These calculated values have been blurred a little, so none is exact

The nearest-neighbour pair of Y at a site normally held by Hf and the Cu interstitial in monoclinic HfO2 was studied in approximate HSE06, where its position of the 0/-2 level above the VBM equals 5.04 eV.